ML-r²SCAN gives C6H11N3O3 (P21) a hole mass of 8.3 m0. ML-r²SCAN predicts that monoclinic MoSrN₃ (C2/m) has a hole mass of 2.07 m0. ML-r²SCAN predicts that trigonal LuTlF₆ (P3̄1c) has a hole mass of 7.8 m0. ML-r²SCAN gives tetragonal MgLi₃Na₃O₄ (P4/nmm) a hole mass of 3.8 m0.